Surrogate-model predictions (not first-principles results):

TlBiTe2(10-14) (R-3m) deposited on NiF2(110) (P4_2/mnm), coincidence cell 2
functional: ML-r²SCAN+rVV10 with HSE06 band edges
barrier height for holes going from TlBiTe2 to NiF2: 3.41 eV

rocksaline MgMoN2
functional: ML-DFT (r2SCAN)
electronic contribution to the dielectric constant: 11.4

CdAl2As2O7 [R32]
functional: ML-DFT (r2SCAN)
predicted energy gap: 4.32 eV

MnTa on amorphous SiO2
functional: ML-DFT (r2SCAN)
remark: a learned potential made the glass
unrelaxed interfacial separation energy per unit area: 2.19 J/m²

CaCuIn3 [Pnma]
functional: ML-DFT (r2SCAN)
elastic shear modulus: 29.0 GPa

Li2MgHfO4 [I-4m2]
functional: ML-DFT (r2SCAN)
effective mass of a hole (m*_h): 1.59 m0

La2PbSe [Cmcm]
functional: ML-DFT (r2SCAN)
predicted energy gap: 0.00 eV

Cs2NaLaF6 [Fm-3m]
functional: ML-G0W0 with spin-orbit coupling
predicted energy gap: 11.19 eV

Ti3Sn4RuO16 [Pmmm]
functional: ML-r²SCAN+rVV10
ΔH_f: -2.35 eV per atom

Cs3Au3Si2 [R-3m]
functional: ML-DFT (r2SCAN)
ΔH_f: -0.36 eV per atom

Y12AlFe3Te24 [P2_1/c]
functional: ML-r²SCAN+rVV10
bulk modulus K: 43.9 GPa

V8GaN4 [C2/m]
functional: ML-DFT (LDA)
predicted energy gap: 0.00 eV

SrTiO3–Ca0.5Pb0.5Sn0.5Ti0.5O3 heterointerface on a (001) Ca0.5Pb0.5Zr0.5Ge0.5O3 substrate
functional: an ML model of a dielectric-dependent hybrid + SOC
remark: this method failed a lab check
barrier height for holes going from SrTiO3 to Ca0.5Pb0.5Sn0.5Ti0.5O3: -0.83 eV

TaIr on AlGaAs2(001)
functional: ML-r²SCAN with HSE06 band edges
remark: this method failed a lab check
n-type Schottky barrier: 0.83 eV

Ba6Sr4U3PbO20 [P2_1/c]
functional: ML-DFT (r2SCAN)
m_e*: 37 m0

a-Sn0.48Zn0.43Ga0.09O1.525
functional: ML-DFT (r2SCAN)
remark: a learned potential made the glass
static dielectric constant: 14.3